Machine-learning estimates, not calculations

We ran surrogate r²SCAN+rVV10 on Co2B (101) (I4/mcm) covered by PtCoO2 (0001) (R-3m) and found that its W_sep is 5.53 J/m^2.
When YPt3 (110) (Pm-3m) covered by LaPd3 (100) (Pm-3m) is calculated with surrogate r²SCAN+rVV10, the W_sep is 3.73 J/m^2.
When Ru (0001) on a Ti-terminated Ti3SiC2 (0001) substrate is calculated with surrogate r²SCAN+rVV10 (remark: this method has passed no lab check, and failed one on pairs that react), the W_sep is 5.56 J/m^2.
When Sn (100) (I4_1/amd) covered by WP2 (010) (Cmc2_1) is calculated with surrogate r²SCAN+rVV10, the W_sep is 1.16 J/m^2.
We ran surrogate r²SCAN+rVV10 on DyNiSb (110) (F-43m) covered by HgCdTe2 (001) (P-4m2) [zincblende (100)] and found that its W_sep is 1.11 J/m^2.
We ran surrogate r²SCAN+rVV10 on P212121 BaGeO3(001) on F-43m GaSb(110) and found that its W_sep is 0.38 J/m^2.
When Ba2ZnAs2 (010) (Ibam) covered by BeF2 (10-11) (P3_121) is calculated with surrogate r²SCAN+rVV10, the W_sep is 0.73 J/m^2.
We ran surrogate r²SCAN+rVV10 on W2C (111) (Pbcn) covered by W (100) (Pm-3n) and found that its W_sep is 5.58 J/m^2.
We ran surrogate r²SCAN+rVV10 on F-43m CdS(110) on Fm-3m YN(100) and found that its W_sep is 0.75 J/m^2.
We ran surrogate r²SCAN+rVV10 on SrCO3 (001) (Pnma) covered by Sr3As4 (010) (Fdd2) and found that its W_sep is 0.55 J/m^2.
We ran surrogate r²SCAN+rVV10 on Fm-3m ZrC(100) on Pm-3m NbRh3(100) and found that its W_sep is 3.48 J/m^2.
When TiIr3 (111) (Pm-3m) covered by Hf (0001) (P6_3/mmc) is calculated with surrogate r²SCAN+rVV10, the W_sep is 5.64 J/m^2.
We ran surrogate r²SCAN+rVV10 on InNbO4 (010) (P2/c) covered by Ta2GaC (0001) (P6_3/mmc) (remark: this method failed a lab check: work of separation) and found that its W_sep is 2.84 J/m^2.
When P63/mmc Ho(10-10) on I4/mcm Hf2Ge(112) is calculated with surrogate r²SCAN+rVV10, the W_sep is 3.09 J/m^2.
We ran surrogate r²SCAN+rVV10 on InSe (0001) (P6_3/mmc) covered by RuAl (111) (Pm-3m) (remark: this method failed a lab check: work of separation) and found that its W_sep is 1.89 J/m^2.
We ran surrogate r²SCAN+rVV10 on I41md NbP(001) on Fm-3m MgS(100) (remark: this method failed a lab check: work of separation) and found that its W_sep is 1.72 J/m^2.
We ran surrogate r²SCAN+rVV10 on Ti3SiC2 (0001) (P6_3/mmc) covered by YB12 (100) (Fm-3m) and found that its W_sep is 5.15 J/m^2.
When Imm2 Cu2SnTe3(101) on Fm-3m Cu(111) is calculated with surrogate r²SCAN+rVV10, the W_sep is 1.52 J/m^2.
We ran surrogate r²SCAN+rVV10 on Hf2S (0001) (P6_3/mmc) covered by YPt3 (100) (Pm-3m) and found that its W_sep is 6.14 J/m^2.
We ran surrogate r²SCAN+rVV10 on Ca3VN3 (010) (Cmcm) covered by Ni3P (101) (I-4) (remark: this method failed a lab check: work of separation) and found that its W_sep is 1.97 J/m^2.
When P6/mmm LaGa2(0001) on P21/m PbTi3O7(001) is calculated with surrogate r²SCAN+rVV10 (remark: this method failed a lab check: work of separation), the W_sep is 2.5 J/m^2.
When VB2 (10-11) (P6/mmm) covered by CuAl2 (101) (I4/mcm) is calculated with surrogate r²SCAN+rVV10, the W_sep is 2.56 J/m^2.
We ran surrogate r²SCAN+rVV10 on P-31m Ta2N(10-10) on P63/mmc Pt2B(0001) and found that its W_sep is 4.21 J/m^2.
When RbCaF3 (100) (Pm-3m) covered by TiN (100) (Fm-3m) is calculated with surrogate r²SCAN+rVV10 (remark: this method failed a lab check: work of separation), the W_sep is 1.33 J/m^2.
When RuTe2 (110) (Pa-3) covered by TmIn3 (110) (Pm-3m) is calculated with surrogate r²SCAN+rVV10 (remark: this method failed a lab check: work of separation), the W_sep is 1.99 J/m^2.
When K3Bi (10-10) (P6_3/mmc) covered by Ba4Ta2O9 (0001) (P6_3/m) is calculated with surrogate r²SCAN+rVV10, the W_sep is 0.79 J/m^2.
We ran surrogate r²SCAN+rVV10 on Ru (0001) on a B-terminated MgB2 (0001) substrate (remark: this method has passed no lab check, and failed one on pairs that react) and found that its W_sep is 5.67 J/m^2.
We ran surrogate r²SCAN+rVV10 on YCuS2 (101) (Pnma) covered by ThNi2 (10-10) (P6/mmm) (remark: this method failed a lab check: work of separation) and found that its W_sep is 2.39 J/m^2.
We ran surrogate r²SCAN+rVV10 on SnSe2 (0001) (P-3m1) covered by Ba2PCl (0001) (R-3m) and found that its W_sep is 0.19 J/m^2.
We ran surrogate r²SCAN+rVV10 on Im-3m K(100) on Pm-3m ThRh3(100) and found that its W_sep is 1.5 J/m^2.
When Fd-3m YRh2(110) on F-43m TaRuSb(110) is calculated with surrogate r²SCAN+rVV10 (remark: this method failed a lab check: work of separation), the W_sep is 3.47 J/m^2.
We ran surrogate r²SCAN+rVV10 on CaO2H2 (0001) (P-3m1) covered by Zn2SnO4 (101) (Imma) [spinel (111)] and found that its W_sep is 1 J/m^2.